| crystal | symmetry | functional | remark | result |
|---|---|---|---|---|
| LiAl2VN4(1 2 0) surface | Pmn21 | ML-r2SCAN+rVV10 | - | surface energy 2.03 J/m2 |
| Na2Sr2Al2ZnCdS8 | P-1 | ML-r2SCAN+D4 | - | bulk modulus 43.5 GPa |
| D8m V5Si3(100) on top of pyrite-type PdSb2(100) | - | ML-r2SCAN+rVV10 | this method failed a lab check | work of separation 2.88 J/m² |
| Ca2Mn3In14Co21SiGe7 | P-6m2 | ML-DFT (r2SCAN) | - | shear modulus 54 GPa |